Q: What does ML-r2SCAN+rVV10 give for monolayer MoSSe (S side down) on VS2?
A: The unrelaxed interfacial cleavage energy is 0.34 J/m2.

Task: estimate the ML-r2SCAN+rVV10 with HSE06 band edges result for antisite Ca on the Sr sublattice in trigonal strontium calcium aluminum phosphide Sr₂CaAl₂P₄ in P3̄ (defect formation energy minimized over growth conditions) (remark: further charges may be stable).
Answer: energy of defect formation with the Fermi level at the gap centre 0.08 eV

Task: estimate the ML-r2SCAN+rVV10 result for δ-NbN(100)/monoclinic Ta₂O₅(110) (remark: this method failed a lab check).
Answer: W_sep 1.42 J/m2

Q: What does ML-r²SCAN give for hexagonal Zn(0001) surface in P6₃/mmc?
A: The Ead of O using r²SCAN is 0.68 eV.

Q: What does ML-r2SCAN and r2SCAN+rVV10 give for monoclinic rubidium bismuth sulfide RbBiS₂ in P2₁/c?
A: The static dielectric constant κ is 17.5.

Q: What does ML-HSE06 with spin–orbit coupling give for CdS0.1875Se0.8125/In0.25Al0.75As0.1875Sb0.8125 on InAs(001) (remark: this method failed a lab check)?
A: The valence band offset (first layer relative to the second layer) is -1.24 eV.

Q: What does ML-r²SCAN give for BaCuGe in P213?
A: The direction-averaged coefficient of linear thermal expansion (CLTE) at 300 K is 14.1 10⁻⁶/K.

Task: estimate the ML-r2SCAN+rVV10 with HSE06 band edges result for B2 PrMg(100)/rhombohedral ZnTiO₃(0001) (remark: this method failed a lab check; 4f levels left out).
Answer: electron barrier height 0.54 eV

Task: estimate the ML-r2SCAN+rVV10 with HSE06 band edges result for Fm-3m K2PdCl6(111) on Pnnm InS(101).
Answer: valence band offset (film relative to the substrate) -1.68 eV

Task: estimate the ML model of the study of adsorption in HSE06 (starting from r2SCAN's structures) result for orthorhombic niobium boride Nb₃B(0 1 0) surface in Cmcm.
Answer: Ead of F using HSE06 -2.42 eV

Q: What does ML-r2SCAN+rVV10 give for the B-terminated TiB₂(0001)/TiAl(101) interface (remark: this method failed a lab check)?
A: The W_sep is 5.38 J/m2.

Task: estimate the ML-r2SCAN+rVV10 with HSE06 band edges result for a hexagonal InN(112̄0)/sulvanite-type Cu₃VSe₄(110) heterostructure.
Answer: valence band offset (film relative to the substrate) -0.51 eV

Task: estimate the ML-HSE06 result for amorphous (Al₂O₃)₀.₅₉(Ta₂O₅)₀.₃₁₄(SiO₂)₀.₀₉₅ (remark: a learned potential made the glass).
Answer: predicted electronic gap counting tail states 5.00 eV

Task: estimate the ML-r²SCAN result for Si0.88Mg0.08La0.04OxNy glass (N/(N+O) = 0.08) (remark: a learned potential made the glass).
Answer: E_form -2.76 eV/atom

Task: estimate the ML model of a dielectric-dependent hybrid with spin–orbit coupling result for a SrHf₀.₅Ti₀.₅O₃/LaAl₀.₅Y₀.₅O₃ heterostructure (substrate: PrScO₃(001)) (remark: this method failed a lab check).
Answer: valence band offset (first layer relative to the second layer) -0.08 eV

Task: estimate the ML-r2SCAN+rVV10 result for orthorhombic CdBe₄MgTe₂Se₄ in Immm (remark: without LO-TO splitting).
Answer: highest optical phonon frequency at Γ 554 cm-1

Q: What does ML-r²SCAN give for amorphous Hf63Zr34Si3 oxynitride with 50% N (remark: a learned potential made the glass)?
A: The static dielectric constant is 26.2.

Task: estimate the ML-r2SCAN+rVV10 result for monoclinic KSiInS₃ in P2₁/m.
Answer: E_f -0.91 eV/atom

Task: estimate the ML-r2SCAN+rVV10 result for a Cu(111) contact to 1L PdSe₂.
Answer: unrelaxed interfacial cleavage energy 1.87 J/m2

Task: estimate the ML-r2SCAN+rVV10 result for trigonal WNiSe₂Cl₂ in P3m1.
Answer: effective hole mass 1.31 m_e

Task: estimate the ML-HSE06 result for F on O's site in SnGe3O8 in Immm (remark: further charges may be stable).
Answer: E(0/1+) - E_VBM 3.28 eV

Task: estimate the ML-HSE06 result for hexagonal Li₂Ba₂O₆ in P6₃/m.
Answer: predicted bandgap energy 3.53 eV

Task: estimate the ML-r²SCAN result for orthorhombic barium scandium gallium oxide Ba₂ScGaO₅ in Imma.
Answer: E_f -3.06 eV/atom

Q: What does ML-r²SCAN give for a pair of F_O and O_F antisite defects in monoclinic Cu₂AsO₄F in C2/c (charge: 0)?
A: The E_f (close antisite pair) is 1.53 eV.

Q: What does an ML model of a learned potential give for amorphous Ge₁₃Sb₈Te₄₃S₃₆?
A: The volumetric mass density is 4.44 g cm⁻³.

Q: What does ML-r2SCAN+U give for monoclinic iron gadolinium vanadium oxide FeGdV₂O₈ in C2/m?
A: The predicted bandgap energy is 2.68 eV.

Q: What does an ML model of a learned potential give for amorphous Ge₂₃Sb₂₁Se₃₂S₂₄?
A: The volumetric mass density is 4.33 g cm⁻³.

Task: estimate the ML-HSE06 result for triclinic AlMn₁₁Ge₁₁N₂₃(1 0 0) surface in P1 (from the bulk band edges).
Answer: ionization potential (IP) 5.18 eV

Task: estimate the ML-r²SCAN result for tetragonal Mo₇TaGe₄Si₁₂(1 0 1) surface in I4/mmm.
Answer: surface energy σ 2.15 J/m2

Q: What does ML-r2SCAN with HSE06 band edges give for Ge at the Bi position in orthorhombic Ba-Pa-Bi compound Ba₂PaBi₃ in Fddd (remark: further charges may be stable)?
A: The E(1-/0) - E_VBM is 0.11 eV.

Q: What does ML-r²SCAN give for amorphous (SiO₂)₀.₆₀₁(Al₂O₃)₀.₂₉₄(B₂O₃)₀.₁₀₅ (remark: a learned potential made the glass)?
A: The static dielectric constant is 5.15.

Task: estimate the ML-LDA result for rhombohedral cobalt silicide Co₅Si₃ in R3m.
Answer: E_f -0.50 eV/atom